About these data: all values are estimated by a machine-learned model of the named method and are neither calculated nor measured. Some random noise has been added.

Note on P substituting for Ge at the buried interface of Pt2Ge-covered Ge(100) (remark: an idealized interface): interface segregation energy (referenced to the dopant inside the semiconductor, negative if the best interface site attracts it) with surrogate r²SCAN is -1.3 eV.
At the surrogate r²SCAN level, the segregation energy (best interface site versus semiconductor bulk, negative values favour pile-up) for substitutional Mg at the interface of GdSi2 on Si(110) (remark: an idealized interface) is -3.1 eV.
Property: segregation energy (dopant energy at the best interface site minus that inside the semiconductor); system: the Cl_i defect at the buried interface of YPt2-covered Si(100) (remark: an idealized interface); surrogate r²SCAN value: about -2.77 eV.
The surrogate r²SCAN number for the dopant segregation energy (best interface site relative to the semiconductor interior, negative if the interface is preferred) of Te at a site normally held by Ge at the buried interface of Ni2Si-covered Ge(111) (remark: an idealized interface) is -2.0 eV.
Surrogate r²SCAN predicts the best-site segregation energy for an extra Zn atom between lattice sites at the interface of Si(100) with an overlayer of a-Zr0.9Y0.1O1.95 (remark: an idealized interface; a learned potential made the glass) to be -1.10 eV.
Result for an interstitial Zn atom at an interface site in the GdSi/SiGe(110) stack (remark: an idealized interface), surrogate r²SCAN level, segregation energy (dopant energy at the best interface site minus that inside the semiconductor): -3.21 eV.
Our surrogate r²SCAN estimate of the dopant segregation energy for interstitial C at the buried interface of Hf-covered SiGe(100) (remark: an idealized interface) is -2.7 eV.
Q: What is the surrogate r²SCAN dopant segregation energy (positive if the dopant prefers the semiconductor interior to every interface site) for one P atom in place of a host Si atom placed at the Au2Ga-on-Si(100) interface (remark: an idealized interface)? A: about -1.2 eV.
Note that the surrogate r²SCAN interfacial dopant segregation energy for the Er/Si(111) interface with Al substituting for Si (remark: an idealized interface) is -0.66 eV.
When an interstitial O atom located at the Si(100)/Zn (hcp) boundary (remark: an idealized interface) is treated with surrogate r²SCAN, the dopant segregation energy (best interface site relative to the semiconductor interior, negative if the interface is preferred) is -0.4 eV.
The surrogate r²SCAN functional places the segregation energy (final minus initial energy as the dopant leaves the semiconductor interior for the best interface site) for a-Dy0.6Hf0.4O1.7 on SiGe3(001) with B on a host lattice site at the interface (remark: an idealized interface; a learned potential made the glass) at -0.3 eV.
Applied to As on the Si sublattice at the interface of VN on Si(110) (remark: an idealized interface), surrogate r²SCAN gives the interface segregation energy (referenced to the dopant inside the semiconductor, negative if the best interface site attracts it) as -0.4 eV.
In this work, the minimum segregation energy (interface minus semiconductor interior, at the most favourable site) for C occupying one Si site at the Tm/SiGe(100) interface (remark: an idealized interface) at the surrogate r²SCAN level is -0.7 eV.
With exchange and correlation described by surrogate r²SCAN, the interfacial segregation energy for one F atom in an interstitial position located at the Si(110)/Gd3Si5 boundary (remark: an idealized interface) is -3.0 eV.
Surrogate r²SCAN predicts the dopant segregation energy (positive if the dopant prefers the semiconductor interior to every interface site) for Mg on a host lattice site at the boundary between Si(110) and a film of NiSi2 (fluorite type) (remark: an idealized interface) to be -3.42 eV.
